ordered Mg0.8Cd0.2Te (space group I-4, no. 82) by ML-r2SCAN -> direction-averaged phonon thermal conductivity of the isotopically pure crystal at 300 K from the Boltzmann transport equation with r2SCAN 7 W/mK
NaNb2O4(AsO4) (space group P21/c), at 300 K by ML-r2SCAN -> phonon thermal conductivity of the isotopically pure crystal 2.0 W/mK
wurtzite-derived Zn2PN3 by ML-r2SCAN -> direction-averaged phonon thermal conductivity of the isotopically pure crystal at 300 K from the Boltzmann transport equation with r2SCAN 31 W/mK
O5P6 (space group C2/m, no. 12), temperature: 300 by ML-r2SCAN -> direction-averaged phonon thermal conductivity of the isotopically pure crystal at 300 K from the Boltzmann transport equation with r2SCAN 3.0 W/mK
Y3O4Br (space group Cmcm), temperature: 300 by ML-r2SCAN -> direction-averaged phonon thermal conductivity of the isotopically pure crystal at 300 K from the Boltzmann transport equation with r2SCAN 6 W/mK
NaBrO3 (space group R3c, no. 161), temperature: 300 by ML-r2SCAN -> direction-averaged phonon thermal conductivity of the isotopically pure crystal at 300 K from the Boltzmann transport equation with r2SCAN 1.4 W/mK
LaScAs2Se2 (space group P6_122, no. 178), temperature: 300 by ML-r2SCAN -> direction-averaged phonon thermal conductivity of the isotopically pure crystal at 300 K from the Boltzmann transport equation with r2SCAN 3.0 W/mK
COS (space group Pmm2, no. 25), 300 K by ML-r2SCAN+rVV10 -> phonon thermal conductivity of the isotopically pure crystal 6 W/mK
AlB8As (space group R3m, no. 160) by ML-r2SCAN+rVV10 -> direction-averaged phonon thermal conductivity of the isotopically pure crystal at 300 K from the Boltzmann transport equation with r2SCAN 40 W/mK
YMn2S4 (space group P-1, no. 2) by ML-r2SCAN+rVV10 -> direction-averaged phonon thermal conductivity of the isotopically pure crystal at 300 K from the Boltzmann transport equation with r2SCAN 4 W/mK
C11H14N4 (space group P-1, no. 2), 300 K by ML-r2SCAN -> phonon thermal conductivity of the isotopically pure crystal 1.6 W/mK
NdScO3 (space group Pnma), at 300 K by ML-r2SCAN+U -> phonon thermal conductivity of the isotopically pure crystal 5 W/mK